A fitted model's guesses for known or invented materials (not calculations)

We ran ML-r2SCAN on a V$_\text{Te}^{0}$ center in rhombohedral HgTl$_2$Te [No. 166] (Te-rich) and found that its formation energy E$_f$ is 1.6 eV.